Compound  Symmetry  Case  Method  E_mig [eV]
Sr4Ni3O10  Pbca  Sr migration by the vacancy mechanism, charge: 2, path: the easiest  ML-r2SCAN on a learned potential's paths  1.62
monoclinic Mg₃₁WC₄₈  Cm, #8  migration of the carbon vacancy, path: the easiest  ML-HSE06 on a learned potential's paths  1.83